Values estimated by a neural network for possibly hypothetical materials.

Calculations on PdO2(0001) [P-3m1] with ML-r2SCAN+rVV10 yield a γ_surf of 0.22 J/m^2.